According to ML-r²SCAN with HSE06's shift, amorphous Te$_{0.41}$Se$_{0.33}$Cr$_{0.17}$Ta$_{0.09}$ (remark: a learned potential made the glass; this method failed a lab check) has a predicted Tauc gap of 1.07 eV.
At the ML-r²SCAN with HSE06's shift level, amorphous Ta82Mo18 oxide (remark: a learned potential made the glass; this method failed a lab check) shows a predicted Tauc gap of 4.22 eV.
According to ML-r²SCAN with HSE06's shift, amorphous Y$_{0.4}$La$_{0.35}$Si$_{0.25}$O$_{1.63}$ (remark: a learned potential made the glass; this method failed a lab check) has a predicted Tauc gap of 5.66 eV.
According to ML-r²SCAN with HSE06's shift, amorphous Se$_{0.86}$Ge$_{0.05}$In$_{0.05}$P$_{0.04}$ (remark: a learned potential made the glass; this method failed a lab check) has a predicted Tauc gap of 1.45 eV.
According to ML-r²SCAN with HSE06's shift, amorphous Ti43In35Fe22 oxide (remark: a learned potential made the glass; this method failed a lab check) has a predicted Tauc gap of 3.87 eV.
According to ML-r²SCAN with HSE06's shift, amorphous Zr53Ba23Mg13Nb11 oxide (remark: a learned potential made the glass; this method failed a lab check) has a predicted Tauc gap of 4.87 eV.
At the ML-r²SCAN with HSE06's shift level, amorphous Sb56Ba44 (remark: a learned potential made the glass; this method failed a lab check) shows a predicted Tauc gap of 1.39 eV.
At the ML-r²SCAN with HSE06's shift level, a-(Ta2O5)0.408(SiO2)0.437(TiO2)0.155 (remark: a learned potential made the glass; this method failed a lab check) shows a predicted Tauc gap of 4.65 eV.
At the ML-r²SCAN with HSE06's shift level, amorphous silicon strontium barium calcium oxynitride (Sr/(Si+Sr+Ba+Ca) = 0.25, Ba/(Si+Sr+Ba+Ca) = 0.12, Ca/(Si+Sr+Ba+Ca) = 0.07, N/(N+O) = 0.23) (remark: a learned potential made the glass; this method failed a lab check) shows a predicted Tauc gap of 4.90 eV.
According to ML-r²SCAN with HSE06's shift, amorphous Si$_{0.53}$Al$_{0.36}$Ti$_{0.11}$O$_{1.82}$ (remark: a learned potential made the glass; this method failed a lab check) has a predicted Tauc gap of 4.48 eV.
According to ML-r²SCAN with HSE06's shift, amorphous Al89Zr11 oxynitride with 68% N (remark: a learned potential made the glass; this method failed a lab check) has a predicted Tauc gap of 3.75 eV.
At the ML-r²SCAN with HSE06's shift level, amorphous Ca68Al18Hf14 oxide (remark: a learned potential made the glass; this method failed a lab check) shows a predicted Tauc gap of 5.08 eV.
According to ML-r²SCAN with HSE06's shift, amorphous Se$_{0.88}$Si$_{0.06}$S$_{0.06}$ (remark: a learned potential made the glass; this method failed a lab check) has a predicted Tauc gap of 1.53 eV.
At the ML-r²SCAN with HSE06's shift level, amorphous aluminum germanium lanthanum oxynitride (Ge/(Al+Ge+La) = 0.07, La/(Al+Ge+La) = 0.07, N/(N+O) = 0.1) (remark: a learned potential made the glass; this method failed a lab check) shows a predicted Tauc gap of 5.30 eV.
According to ML-r²SCAN with HSE06's shift, amorphous Ge19Si10Te46Se25 (remark: a learned potential made the glass; this method failed a lab check) has a predicted Tauc gap of 0.84 eV.
At the ML-r²SCAN with HSE06's shift level, amorphous Y24Se76 (remark: a learned potential made the glass; this method failed a lab check) shows a predicted Tauc gap of 1.77 eV.
At the ML-r²SCAN with HSE06's shift level, amorphous S$_{0.56}$Ge$_{0.29}$Se$_{0.15}$ (remark: a learned potential made the glass; this method failed a lab check) shows a predicted Tauc gap of 2.20 eV.
According to ML-r²SCAN with HSE06's shift, amorphous Sc63Si37 oxide (remark: a learned potential made the glass; this method failed a lab check) has a predicted Tauc gap of 5.84 eV.
According to ML-r²SCAN with HSE06's shift, amorphous Hf$_{0.39}$Ge$_{0.25}$Si$_{0.23}$Ta$_{0.13}$O$_{2.06}$ (remark: a learned potential made the glass; this method failed a lab check) has a predicted Tauc gap of 5.33 eV.
At the ML-r²SCAN with HSE06's shift level, amorphous silicon boron lanthanum oxynitride (B/(Si+B+La) = 0.33, La/(Si+B+La) = 0.07, N/(N+O) = 0.24) (remark: a learned potential made the glass; this method failed a lab check) shows a predicted Tauc gap of 5.53 eV.
At the ML-r²SCAN with HSE06's shift level, amorphous B$_{0.57}$La$_{0.31}$Si$_{0.12}$O$_{1.56}$ (remark: a learned potential made the glass; this method failed a lab check) shows a predicted Tauc gap of 6.55 eV.
According to ML-r²SCAN with HSE06's shift, amorphous Al64Ti20Ba16 oxide (remark: a learned potential made the glass; this method failed a lab check) has a predicted Tauc gap of 4.65 eV.
According to ML-r²SCAN with HSE06's shift, amorphous S$_{0.6}$Se$_{0.23}$Mg$_{0.17}$ (remark: a learned potential made the glass; this method failed a lab check) has a predicted Tauc gap of 2.14 eV.
According to ML-r²SCAN with HSE06's shift, amorphous Al$_{0.96}$Ta$_{0.04}$O$_{1.54}$ (remark: a learned potential made the glass; this method failed a lab check) has a predicted Tauc gap of 5.54 eV.
According to ML-r²SCAN with HSE06's shift, amorphous lanthanum silicon hafnium oxynitride (Si/(La+Si+Hf) = 0.18, Hf/(La+Si+Hf) = 0.09, N/(N+O) = 0.43) (remark: a learned potential made the glass; this method failed a lab check) has a predicted Tauc gap of 3.18 eV.
According to ML-r²SCAN with HSE06's shift, amorphous Si$_{0.44}$Lu$_{0.35}$Ca$_{0.21}$O$_{1.61}$ (remark: a learned potential made the glass; this method failed a lab check) has a predicted Tauc gap of 6.05 eV.
At the ML-r²SCAN with HSE06's shift level, amorphous B56Lu44 oxide (remark: a learned potential made the glass; this method failed a lab check) shows a predicted Tauc gap of 6.33 eV.
According to ML-r²SCAN with HSE06's shift, amorphous Te74K26 oxynitride with 31% N (remark: a learned potential made the glass; this method failed a lab check) has a predicted Tauc gap of 2.89 eV.
At the ML-r²SCAN with HSE06's shift level, amorphous Ti$_{0.79}$W$_{0.14}$Nb$_{0.07}$O$_{2.17}$ (remark: a learned potential made the glass; this method failed a lab check) shows a predicted Tauc gap of 3.96 eV.
According to ML-r²SCAN with HSE06's shift, amorphous Zr38Al37Y25 oxynitride with 32% N (remark: a learned potential made the glass; this method failed a lab check) has a predicted Tauc gap of 3.70 eV.
At the ML-r²SCAN with HSE06's shift level, amorphous S$_{0.44}$P$_{0.26}$As$_{0.24}$Ge$_{0.06}$ (remark: a learned potential made the glass; this method failed a lab check) shows a predicted Tauc gap of 1.74 eV.
According to ML-r²SCAN with HSE06's shift, amorphous Zn38Te46Se16 (remark: a learned potential made the glass; this method failed a lab check) has a predicted Tauc gap of 1.24 eV.